Estimated by a model fitted to DFT

- polar orthorhombic HfO2, Ba_Hf-Ta_Hf complex: surrogate HSE06 (remark: shallow levels aren't counted) charge transition level (-5/-6) below the conduction band minimum 0.2 eV